At the ML-RPBE level, cubic DyIn3Zn4O12(110) (space group Im-3) shows a RPBE adsorption energy of Cl of -0.07 eV.
According to ML-r2SCAN+rVV10, monoclinic Ba6Hf3S13 (space group P2) has a predicted energy gap of 0.68 eV.
At the ML-r²SCAN level, rhombohedral Sr7Zr(BO3)6(11-20) (space group R-3) (from the bulk band edges) shows a VBM depth below vacuum of 4.26 eV.
According to ML-r2SCAN+rVV10, triclinic Sb8H7Cl2N3Ge (space group P-1) has an electron effective mass m* of 0.54 m0.
According to ML-r²SCAN, orthorhombic Ac2O3(101) (space group Pnma) has a γ_surf of 0.79 J/m^2.
According to ML-r2SCAN+rVV10, monoclinic Se9H17GeO4 (space group P21) has a predicted energy gap of 0.90 eV.
According to ML-HSE06, monoclinic SrCa3Ga4Al2O12(O2) (space group Cm) has a formation energy from the elements of -2.48 eV/atom.
According to ML-r2SCAN+rVV10 with HSE06 band edges, the SiGe(110) (F-43m)/AlInP2(112) (P-4m2) [zincblende (110)] heterojunction has a valence band offset E_v(SiGe) − E_v(AlInP2) of 1.02 eV.
At the ML model of a dielectric-dependent hybrid+SOC level, the calcium hafnate/Ba0.5Pb0.5Sn0.25Ti0.75O3 heterojunction on a (001) SrTiO3 substrate (remark: this method failed a lab check) shows a conduction band offset E_c(Ba0.5Pb0.5Sn0.25Ti0.75O3) − E_c(CaHfO3) of -2.89 eV.
At the ML-r2SCAN+rVV10 level, BaCu2Se2(001) (Pnma) grown on gold(111) (Fm-3m) (remark: this method failed a lab check) shows an ideal work of separation of 1.54 J/m^2.
According to ML-r²SCAN, Y3Si5 on c-BN(001) has an interface energy per unit area of 3.04 J/m^2.
At the ML-r²SCAN level, the (110) surface of Na4TiO4 (space group P42/n) (from the bulk band edges) shows a VBM depth below vacuum of 4.39 eV.
At the ML model of a dielectric-dependent hybrid+SOC level, the β-Al0.25In0.25Ga1.5O3/β-(Al0.625Ga0.375)2O3 heterojunction on a (010) β-Al1.25Ga0.75O3 substrate (remark: this method failed a lab check) shows a conduction band offset E_c(β-Al1.25Ga0.75O3) − E_c(β-Al0.25In0.25Ga1.5O3) of 1.47 eV.
At the ML-r2SCAN+rVV10 level, amorphous Hf56Mo44 oxide (remark: a learned potential made the glass) shows a mass density (ρ) of 6.99 g cm⁻³.
According to ML-r²SCAN, triclinic Ba2NdNbS6 (space group P1) has a K_0 of 54 GPa.
According to ML-r²SCAN, the a-SiO2/a-HfO2 heterostructure with a ternary oxide interlayer of 75 cation% Nb and 25 cation% La (remark: a learned potential made the glass; this method failed a lab check; the HfO2 is largely crystalline) has a threshold voltage shift of -0.280 V.
According to ML-HSE06, an Y-on-Ca antisite (Y_Ca) in monoclinic CaYAgTe3 (space group P21/m) (remark: further charges may be stable) has an ε(0/+1) − E_v of 1.10 eV.
According to ML-r²SCAN, La4Yb3MnGa10 (space group P2/m) has a formation energy from the elements of -0.62 eV/atom.
According to ML-r2SCAN+rVV10, CaGd2SnTeS8 (space group P21) has a formation energy from the elements of -1.42 eV/atom.
At the ML-r²SCAN level, monoclinic Ba3TiNb6Si2O24(10-2) (space group P21/m) shows a γ_surf of 0.93 J/m^2.
According to ML-r²SCAN, orthorhombic Ru2Sn (space group Pnma) has a K_0 of 219 GPa.
At the ML-r2SCAN+rVV10 level, amorphous Ge0.59As0.12Te0.29 (remark: a learned potential made the glass) shows a modulus of elasticity of 42.2 GPa.
According to ML-r²SCAN, orthorhombic CuZn2Te3(010) (space group Imm2) has a workfunction of 5.47 eV.
At the ML-r²SCAN level, tetragonal KHgAlMoO6(100) (space group P4/nmm) shows a VBM depth below vacuum of 5.95 eV.